Approximate values from a learned model for materials that may not exist.

1. BaP6Th5 in Pm-3m: ML-DFT (r2SCAN) elastic constant (C12) 37 GPa
2. Nb3Te2 in P21/m: ML-DFT (r2SCAN) estimated band gap with spin-orbit coupling 0.00 eV